Output of a DFT surrogate (not simulated directly).

Calculations on the (0001) face of La3ZrNb2Al2 in P-6m2 with ML-DFT (r2SCAN) yield a specific surface energy of 1.0 J/m².
Calculations on the (100) face of Mn15Ru16Pt in Fm-3m with ML-DFT (r2SCAN) yield a specific surface energy of 2.5 J/m².
With ML-DFT (r2SCAN), we obtain for the (210) face of TiMg in Pm-3m a specific surface energy of 1.6 J/m².
With ML-r²SCAN+rVV10, we obtain for the (001) face of Rb2HfZr3In4Ga2 in Cmm2 a specific surface energy of 0.2 J/m².
Calculations on the (11-23) face of Zn2AgInO4 in R3m with ML-DFT (r2SCAN) yield a specific surface energy of 1.1 J/m².
Calculations on the (100) face of LaSc2Pd3Se6 in Cmmm with ML-DFT (r2SCAN) yield a specific surface energy of 0.6 J/m².
With ML-DFT (r2SCAN), we obtain for the (130) face of VRh2 in Immm a specific surface energy of 2.4 J/m².
With ML-DFT (r2SCAN), we obtain for the (001) surface of Mg6Ni5As in P2/m a specific surface energy of 0.8 J/m².